All results below come from a machine-learned surrogate that estimates what the named method would give; none is a calculation or measurement. Some random noise has been added.

In the case of Cu(111) on HfSiO4(101) (zircon structure) with 4.6 S atoms per square nanometre where the two meet (remark: not checked against measurements), the work of separation after relaxation from surrogate r2SCAN is 0.3 J/m2.
The surrogate HSE06 prediction for the pair dissociation energy (energy needed to split the neutral pair into isolated neutral defects) of an interstitial Co atom with the Mo-on-Ge substitution as its nearest neighbour in germanium is 2.0 eV.
Result for substitutional Hf on the Si site as a nearest neighbour of the Nb-on-Ge substitution in SiGe (F-43m) (remark: all defects neutral), surrogate HSE06 level, defect-defect binding energy: 2.61 eV.
The short answer is that the surrogate r2SCAN interface segregation energy (referenced to the dopant inside the semiconductor, negative if the best interface site attracts it) for the FeB4 (relaxed from COD 1512396)/Si(110) heterointerface hosting the Ni_i defect (remark: an idealized interface) is -1.43 eV.
The surrogate r2SCAN functional places the relaxed work of separation (cost per unit area of detaching the film, with the impurity on the more favourable face) for Co(0001) on Al-ended V2AlC(0001) (211 MAX structure) with 1/4 ML of N where the two meet (remark: not checked against measurements) at 3.75 J/m2.
Property: pair stabilization energy (energy saved by combining two neutral defects into a neutral complex); system: one vanadium atom in an interstitial position directly beside interstitial F in SiGe; surrogate HSE06 value: 1.2 eV.
At the surrogate HSE06 level, the neutral-interstitial binding energy for the complex formed when a single Ni interstitial joins a cluster of two Bi substituted next to a vacancy in Si is about 1.89 eV.
Checked the surrogate r2SCAN segregation energy (negative when the best interface site is more stable than a site inside the semiconductor) for the H interstitial placed at the ScPt3-on-Si(111) interface (remark: an idealized interface) and got -1.2 eV.
At the surrogate r2SCAN level, the energy of segregation (dopant at the optimal interface site minus dopant in the semiconductor) for a single B interstitial at the interface of Li (bcc) on Si(001) (remark: an idealized interface) is -3.6 eV.
We report the surrogate HSE06 neutral complex binding energy for the nearest-neighbour pair of the Ni_Zn substitutional defect and substitutional Ca on the Zn site in ZnTe as 0.6 eV.
Modelling CoAl(110) bonded to B-ended ScB2(0001) (aluminium diboride structure) with S at an areal density of 12.9 nm^-2 in between (remark: this method has passed no lab check, and failed one on pairs that react) with surrogate r2SCAN+rVV10, one finds that the work of separation (relaxed separated slabs minus the joined interface, per unit area, with the impurity on its preferred side) is 1.3 J/m2.
For the neutral-state binding energy of SiGe, ordered as zinc blende (the real alloy is random) containing Cd substituting for Ge and the Au_i defect as nearest neighbours, surrogate HSE06 yields about 1.41 eV.
The short answer is that the surrogate r2SCAN work of separation (relaxed, with the impurity staying on whichever surface gives the lower energy) for the interface between Pb(001) and YF3(001) (β-YF3 structure) containing an amount of Mn equivalent to 1.50 ML (remark: not checked against measurements) is about 0.2 J/m².
Turning to GaAs with one Fe atom in an interstitial position sitting right next to the F_i defect, the surrogate HSE06 pairing energy (isolated neutral defects minus neutral pair, positive if bound) amounts to about 1.1 eV.
For the Li_i defect next to one W atom in place of a host Si atom in silicon, the surrogate HSE06 neutral binding energy (referenced to the two isolated neutral defects, positive if pairing is favoured) is 1.53 eV.
